Estimated by a model fitted to DFT

When Pd (111)/B-ended Ta2B (001) (CuAl2 type) is calculated with surrogate r2SCAN+rVV10 (remark: this method has passed no lab check, and failed one on pairs that react), the work of separation is 4.4 J/m^2.

When Os(0001) on ZnO(11−20) (wurtzite structure) is calculated with surrogate r2SCAN+rVV10 (remark: this method failed a lab check: a work of adhesion's change between two substrates), the work of separation is 1.9 J/m^2.

We ran surrogate r2SCAN+rVV10 on the face-centered cubic Au (100)/cubic TiIr3 (110) interface and found that its work of separation is 3.6 J/m^2.

We ran surrogate r2SCAN+rVV10 on Fm-3m Ir(110) on I4/mmm La2O2Te(102) (remark: this method failed a lab check: work of separation) and found that its work of separation is 1.6 J/m^2.